A fitted model's guesses (not first-principles results):

With ML-r²SCAN, we obtain for Al4BaC4Sr in P1, No. 1 an elastic constant (C12) of 55 GPa.
Calculations on PdSn5 in P-62m with ML-r²SCAN yield an elastic constant (C12) of 54 GPa.